Estimates, from a fitted model

Each compound, then its ML-estimated Debye temperature [kelvin]
InBiPt (space group F-43m) | 180
Sr2FeVO6 | 467
EuHgSn | 174
Ti2AlC0.4N0.6 | 731
CrAuSe4 | 213
W2Se | 228
Nb0.96Hf0.04 | 265
Tm5Sn3O | 236